Surrogate-model predictions

Formula; Theory; Remark; W_sep [J m-2]
P2₁/m Ir₄Si₅(001)/P6̄m2 WN(101̄2); ML-r2SCAN+rVV10; -; 4.59
Fm3̄m ScAs(100)/Fm3̄m Yb(111); ML-r2SCAN+rVV10; -; 1.56
Pm3̄m VIr₃(111)/P4/mbm Nb₃Si₂(110); ML-r2SCAN+rVV10; -; 5.18
Rh(001) in contact with Nb₂C(011̄2) (anti-CdI2 type); ML-r2SCAN+rVV10; this method has passed no lab check, and failed one on pairs that react; 4.66
I4/mcm SrS2(001) on P63mc CdS(10-10); ML-r2SCAN+rVV10; -; 0.66
Fd3̄m LaNi₂(100)/P6₃/mmc PdTe(0001); ML-r2SCAN+rVV10; -; 3.24
P6₃/mmc Co(0001)/P4̄2₁m BaTe₃(100); ML-r2SCAN+rVV10; this method failed a lab check: work of separation; 1.8
Pnma PtGe(001)/Fm3̄m Ag(110); ML-r2SCAN+rVV10; -; 1.86
P4₂/mnm TiO₂(101)/I4/mmm OsAl₂(110); ML-r2SCAN+rVV10; -; 1.71
I4/m Nb₅Se₄(100)/Pnma SrCO₃(101); ML-r2SCAN+rVV10; this method failed a lab check: work of separation; 0.17
P2₁/c Co₂Al₉(001)/P6₃/mmc Ti₂AlN(0001); ML-r2SCAN+rVV10; -; 4.22
Pn3̄m Ag₂O(100)/P4̄2₁m AgYTe₂(100); ML-r2SCAN+rVV10; -; 1.93
Cmcm HfSi2(010) on P4/mmm MnPd(110); ML-r2SCAN+rVV10; -; 3.47
Sb(0001) in contact with CaO(110) (rock salt type); ML-r2SCAN+rVV10; this method failed a lab check: a work of adhesion's change between two substrates; 0.65
Fd3̄m LaPt₂(100)/P6₃/mmc Mg(0001); ML-r2SCAN+rVV10; -; 2.27
P6/mmm NbAu2(10-10) on Pnma MoO3(100); ML-r2SCAN+rVV10; this method failed a lab check: work of separation; 2.82
Pm-3m YZn(100) on I-42d SiO2(001); ML-r2SCAN+rVV10; this method failed a lab check: work of separation; 3.35
I4/mcm Mo₂B(101)/P6̄m2 NbN(101̄0); ML-r2SCAN+rVV10; -; 3.58
Pm3̄m Ni₃Si(110)/P4₁32 Ta₃Al₂C(110); ML-r2SCAN+rVV10; -; 5.34
Im3̄m Mo(111)/F4̄3m GaAs(111)B; ML-r2SCAN+rVV10; this method failed a lab check: work of separation; 3.26
P-3m1 Ta2C(0001) on Pnnm Zr2Se(010); ML-r2SCAN+rVV10; -; 3.64
Pnma IrSi(011) on P42/mnm ZnF2(101); ML-r2SCAN+rVV10; this method failed a lab check: work of separation; 0.9
P3̄m1 SrMg₂As₂(101̄1)/I4̄2d CaGeN₂(100); ML-r2SCAN+rVV10; -; 1.31
I4/mmm In(001)/Pm3̄m NdCd(100); ML-r2SCAN+rVV10; -; 2
Pm3̄m PaIr₃(100)/F4̄3m InAs(110); ML-r2SCAN+rVV10; this method failed a lab check: work of separation; 2.95
P3̄1m CdAs₂O₆(101̄2)/F4̄3m GaAs(110); ML-r2SCAN+rVV10; -; 0.71
I4/mcm Ta₂Si(101)/I4/mmm Ba₂ZrS₄(001); ML-r2SCAN+rVV10; this method failed a lab check: work of separation; 1.49
Au(001) in contact with AlF₃(101̄0) (rhombohedral trifluoride type); ML-r2SCAN+rVV10; this method failed a lab check: a work of adhesion's change between two substrates; 0.24
Pm3̄m PrCd(111)/P3̄m1 Rb₂PtC₂(112̄0); ML-r2SCAN+rVV10; this method failed a lab check: work of separation; 1.14
R3̄c Al₂O₃(011̄2)/R3̄c RhF₃(011̄2); ML-r2SCAN+rVV10; -; 1.84
Pm-3m VTc(100) on Fm-3m HfC(100); ML-r2SCAN+rVV10; -; 3.95
C2/m ZnV₂O₆(101̄)/F4̄3m NdPdBi(110); ML-r2SCAN+rVV10; -; 1.52